Estimates, from a fitted model

# ML-estimated bandgap [eV]; ML-estimated total thermal conductivity [W/mK]
Cl₂Sc₂Sn (#164): 0.67 3.78
Ba₃Cr₆Gd₂P₄S₂₅: 1.7 0.91
Ag₂FeO₂Se₂Sr₂ (#139): 1.4 1.52
Li₂Se₀.₉₂Ge₀.₀₈WO₆: 4.3 1.63
CsLaPdO3: 1.6 2.19
AgRhS2: 1.1 2.94
CdAl₁.₈Ga₀.₂S₄: 3.8 2.08
Na2CoGe2S6: 2.2 1.45
AgGeInS₄: 2.6 0.91
Mn₂MoO₁₂Pb₆: 2.2 0.93
Ga0.99Eu0.001N1.009: 3.4 148
Ca₂V₀.₉₅Mn₀.₀₅N₃: 1.9 5.0
BiCdLiS₃: 1.5 0.77
AgNb₂S₁₀Sb: 1.6 1.15
As₁₅Cu: 0.8 3.57
Si₀.₇₅N₀.₂₅: 1.1 25.1
Br₃Nd₅O₈S₂Te₂: 2.9 1.37
P₂SiSr: 1.9 5.6
K₄Li₉O₁₂Sb₄: 3.9 1.63
Sb₀.₈Bi₀.₂OI: 1.9 0.98
O₃SbZn₂ (#186): 2.9 2.78
Cs₂SnI₅.₁₉Br₀.₈₁: 1.3 0.362
K₂AgBiI₅.₄Br₀.₆: 1.9 0.264
KGaS2: 3.7 2.77